Surrogate-model predictions

The (Sn(Al) + Mg(Al)) complex in aluminum nitride was studied in ML-predicted HSE06 (remark: shallow levels aren't counted), where its (0/2−) thermodynamic transition level above the valence band edge equals 4.96 eV.
The (Cu(i) + Cd(La)) complex in A-lanthanum oxide was studied in ML-HSE06 (remark: shallow levels aren't counted), where its (3+/2+) thermodynamic transition level above the valence band edge equals 0.29 eV.
Within ML-estimated HSE06, interstitial F next to interstitial vanadium (V, which isn't a vacancy) in monoclinic ZrO2 [P21/c] (remark: shallow levels aren't counted) is found to have a (0/−) thermodynamic transition level above the valence band edge of 4.29 eV.
Within estimated HSE06, the (Vac(Ga) + Se(N)) complex in gallium nitride (remark: shallow levels aren't counted) is found to have a (0/−) thermodynamic transition level above the valence band edge of 1.65 eV.
C on O's site next to interstitial Fe in wurtzite BeO [P63mc] was studied in ML-predicted HSE06 (remark: shallow levels aren't counted), where its (2+/+) thermodynamic transition level above the valence band edge equals 2.81 eV.
The (Al(i) + Ag(Al)) complex in aluminum arsenide was studied in estimated HSE06 (remark: shallow levels aren't counted), where its (+/−) thermodynamic transition level above the valence band edge equals 1.57 eV.
The (Be(i) + C(Si)) complex in β-silicon nitride was studied in ML-estimated HSE06 (remark: shallow levels aren't counted), where its (2−/3−) thermodynamic transition level above the valence band edge equals 5.15 eV.
Within estimated HSE06, the (K(i) + F(i)) complex in zinc-blende Si0.5Ge0.5 [F-43m] (ordered alloy) (remark: shallow levels aren't counted) is found to have a (2+/0) thermodynamic transition level above the valence band edge of 0.07 eV.
Within ML-predicted HSE06, the (Se(Si) + Ge(Si)) complex in zinc-blende silicon carbide (remark: shallow levels aren't counted) is found to have a (2+/+) thermodynamic transition level above the valence band edge of 1.74 eV.
The (Na(Zn) + Na(Zn)) complex in zinc telluride was studied in estimated HSE06 (remark: shallow levels aren't counted), where its (0/−) thermodynamic transition level above the valence band edge equals 0.03 eV.
Interstitial Li next to interstitial vanadium (V, which isn't a vacancy) in diamond cubic Si [Fd-3m] was studied in ML-HSE06 (remark: shallow levels aren't counted), where its (+/0) thermodynamic transition level above the valence band edge equals 0.89 eV.
Within surrogate HSE06, W on Hf's site next to interstitial Cu in monoclinic HfO2 [P21/c] (remark: shallow levels aren't counted) is found to have a (2−/3−) thermodynamic transition level above the valence band edge of 5.36 eV.
Within ML-predicted HSE06, K on Ga's site next to interstitial Fe in beta-Ga2O3 [C2/m] (remark: shallow levels aren't counted) is found to have a (0/−) thermodynamic transition level above the valence band edge of 3.09 eV.
The (H(i) + Al(Si)) complex in quartz (silica) [P3_221] was studied in surrogate HSE06 (remark: shallow levels aren't counted), where its (+/0) thermodynamic transition level above the valence band edge equals 0.15 eV.
The (Na(i) + C(Y)) complex in cubic yttrium oxide [Ia-3] was studied in ML-estimated HSE06 (remark: shallow levels aren't counted), where its (0/2−) thermodynamic transition level above the valence band edge equals 4.28 eV.
Within surrogate HSE06, the (Zn(Mo) + Hf(Mo)) complex in molybdenite (molybdenum disulfide) [P6_3/mmc] (remark: shallow levels aren't counted) is found to have a (−/2−) thermodynamic transition level above the valence band edge of 0.64 eV.